Approximate values from a learned model for possibly hypothetical materials (not simulated directly):

Within ML-r2SCAN+rVV10, RbScTe2 [R3m] is found to have a hole mass of 0.47 m0.

Within ML-r2SCAN+rVV10, SrGeSe2 [Cm] is found to have a hole mass of 0.37 m0.